Values estimated by a neural network for known or invented materials (not calculations):

Task: estimate the ML-r2SCANh result for O2TeY2 (space group I4/mmm).
Answer: static dielectric constant 22

Q: What does ML-r2SCAN and r2SCAN+rVV10 give for KMg2NaSb2 (space group P4mm)?
A: The static dielectric constant is 13.

Q: What does ML-r2SCANh give for WTe3O12 (space group P2)?
A: The static dielectric constant is 13.

Task: estimate the ML-r2SCAN result for F3PbRb (space group R3c).
Answer: static dielectric constant 12

Task: estimate the ML-PBE0 result for SrCaV2O7 (space group R3m).
Answer: static dielectric constant 11

Task: estimate the ML-r2SCAN result for BaNb2O6 (space group Cm).
Answer: static dielectric constant 66

Task: estimate the ML-r2SCAN result for RbBaFe3O6 (space group C2221).
Answer: static dielectric constant 12

Q: What does ML-r2SCAN give for Ba3O5Ti (space group Amm2)?
A: The static dielectric constant is 34.

Task: estimate the ML-HSE06 result for AgLuO2 (space group R-3m).
Answer: static dielectric constant 10

Q: What does ML-HSE06 give for CsTaS4 (space group Cm)?
A: The static dielectric constant is 8.

Q: What does ML-r2SCAN+rVV10 give for Ge2SbTe8Y3 (space group C2/m)?
A: The static dielectric constant is 37.

Q: What does ML-r2SCAN+U and HSE06 give for LaNiO6W (space group I4/mmm)?
A: The static dielectric constant is 26.

Q: What does ML-r2SCAN and HSE06 give for Dy4FeOS6 (space group P63mc)?
A: The static dielectric constant is 19.

Q: What does ML-r2SCAN give for FeV3O9 (space group Cc)?
A: The static dielectric constant is 14.

Q: What does ML-r2SCAN give for O12Tm4Zr3 (space group P-1)?
A: The static dielectric constant is 18.

Q: What does ML-r2SCAN give for BeCd4S5 (space group I-4)?
A: The static dielectric constant is 9.

Task: estimate the ML-r2SCAN and HSE06 result for BaLa2MnS5 (space group I4/mcm).
Answer: static dielectric constant 20

Q: What does ML-r2SCAN give for Cs2K3Rb4Yb3F18 (space group C2)?
A: The static dielectric constant is 8.

Q: What does ML-r2SCAN give for FLaO4Te (space group C2/m)?
A: The static dielectric constant is 8.

Task: estimate the ML-r2SCAN and r2SCAN+rVV10 result for C10H12O14Bi2 (space group P-1).
Answer: static dielectric constant 8

Task: estimate the ML-r2SCAN+U and HSE06 result for Li6MnCd3Co2F18 (space group R3).
Answer: static dielectric constant 8

Q: What does ML-r2SCAN+rVV10 and HSE06 give for KSe3SiTl (space group C2/m)?
A: The static dielectric constant is 12.

Task: estimate the ML-r2SCAN and r2SCAN+rVV10 result for Ni2GaAlS5 (space group Pmma).
Answer: static dielectric constant 10

Q: What does ML-r2SCAN give for Ag6Cl5F (space group C2/m)?
A: The static dielectric constant is 11.